Estimated by a model fitted to DFT

With estimated DFT-HSE06, we obtain for the Ca$_{Hf}$-Be$_{i}$ complex in baddeleyite-type hafnia a complex binding energy (> 0 is attractive) for (Ca$_{Hf}$-Be$_{i}$)[2+] from Ca$_{Hf}$[0] + Be$_{i}$[2+] of 0.34 eV.

Calculations on the Ag$_{Ga}$-K$_{i}$ complex in α-gallium(III) nitride with ML-predicted DFT-HSE06 yield a complex binding energy (> 0 is attractive) for (Ag$_{Ga}$-K$_{i}$)[+] from Ag$_{Ga}$[0] + K$_{i}$[+] of 0.42 eV.